Surrogate-model predictions

[surrogate HSE06 hybrid DFT] 2H-WS₂, Zn on the W site paired with Cd on the W site: binding energy E_b for Cd_W× + Zn_W′ ⇌ (Cd_W-Zn_W)′ (energy cost of separating the pair) = 0.86 eV
[estimated r2SCAN meta-GGA] BN in F-43m, Se migration by the vacancy mechanism, zinc-blende, on N's site, paired with a vacancy of N, charge +2: migration barrier = 7.04 eV
[ML-estimated HSE06 hybrid DFT] wurtzite ZnO in P63mc, Mg on Zn's site next to interstitial Fe (remark: shallow levels aren't counted): (+2/+1) defect level above the top of the valence band = 1.31 eV
[ML-estimated r2SCAN meta-GGA] wurtzite GaN in P6₃mc, hexagonal, diffusion of interstitial Co, q=0: migration barrier = 0.74 eV
[estimated HSE06 hybrid DFT] rutile TiO₂, Te on the O site paired with Mn on the Ti site: binding energy E_b for neutral defects (energy cost of separating the pair) = 0.29 eV
[ML-HSE06 hybrid DFT] InGaZnO4 in P2/m, Al on Zn's site next to Ti on Zn's site, an ordered alloy: binding energy E_b for n-type limit, E_F = E_c (energy cost of separating the pair) = -0.59 eV
[estimated HSE06 hybrid DFT] 4H-SiC in P63mc, Ag on C's site next to a vacancy of Si: binding energy E_b for Ag_C• + V_Si× ⇌ (Ag_C-V_Si)• (energy cost of separating the pair) = 5.44 eV
[ML-predicted HSE06 hybrid DFT] zinc-blende GaAs in F-43m, cubic, Mg on the Ga site paired with C on the As site: binding energy E_b for C_As′ + Mg_Ga′ ⇌ (C_As-Mg_Ga)′′ (energy cost of separating the pair) = -0.15 eV
[ML-HSE06 hybrid DFT] wurtzite AlN in P6₃mc, hexagonal, Li interstitial defect paired with I on the N site: binding energy E_b for neutral defects (energy cost of separating the pair) = 0.97 eV
[ML-HSE06 hybrid DFT] monoclinic ZrO2 in P21/c, B on Zr's site next to Si on O's site (remark: shallow levels aren't counted): (+3/+1) defect level above the top of the valence band = 3.12 eV
[estimated HSE06 hybrid DFT] SiO2 in P3221, N migration by the vacancy mechanism, α-quartz, on O's site, paired with a vacancy of O, charge 0: migration barrier = 4.58 eV
[ML-predicted HSE06 hybrid DFT] c-Si, Cr interstitial defect paired with a substitutional Ag impurity: binding energy E_b for n-type limit, E_F = E_c (energy cost of separating the pair) = 1.63 eV
[surrogate HSE06 hybrid DFT] cubic Cu₂O in Pn-3m, cubic, Sn on the Cu site paired with Mg on the Cu site: binding energy E_b for neutral defects (energy cost of separating the pair) = 0.73 eV
[estimated r2SCAN meta-GGA] rock-salt MgO in Fm-3m, cubic, diffusion of interstitial Pt, q=+2: migration barrier = 1.26 eV
[ML-predicted HSE06 hybrid DFT] beta-Si₃N₄, Na interstitial defect paired with Hf on the Si site (remark: shallow levels aren't counted): (-2/-3) defect level below the bottom of the conduction band = 0.16 eV
[estimated HSE06 hybrid DFT] c-In₂O₃, Li interstitial defect paired with Ca on the In site (remark: shallow levels aren't counted): (+1/0) defect level below the bottom of the conduction band = 2.28 eV
[ML-estimated r2SCAN meta-GGA] β-Ga₂O₃ in C2/m, monoclinic, diffusion of interstitial W, q=+4: migration barrier = 1.36 eV
[ML-predicted HSE06 hybrid DFT] ZB InP, P monovacancy paired with B on the In site (remark: shallow levels aren't counted): (0/-1) defect level above the top of the valence band = 1.3 eV
[ML-predicted r2SCAN meta-GGA] wurtzite BeO in P6₃mc, hexagonal, vacancy-assisted diffusion of substitutional Sc on Be sites, q=-1: migration barrier = 2.32 eV
[ML-predicted HSE06 hybrid DFT] zinc-blende GaP, K on the Ga site paired with a Ga-on-P antisite defect (remark: shallow levels aren't counted): (+2/+1) defect level above the top of the valence band = 0.24 eV
[ML-estimated HSE06 hybrid DFT] cubic diamond (C), F interstitial defect paired with a C interstitial (remark: shallow levels aren't counted): (-1/-2) defect level above the top of the valence band = 5.14 eV
[ML-r2SCAN meta-GGA] garnet Al₅Y₃O₁₂ in Ia-3d, cubic, diffusion of interstitial Te, q=+2: migration barrier = 1.14 eV
[ML-predicted HSE06 hybrid DFT] zinc-blende ZnSe in F-43m, cubic, Cu interstitial defect paired with O on the Se site (remark: shallow levels aren't counted): (+1/-1) defect level above the top of the valence band = 2.26 eV
[estimated r2SCAN meta-GGA] zinc-blende GaSb in F-43m, cubic, diffusion of interstitial Ar, q=0: migration barrier = 0.98 eV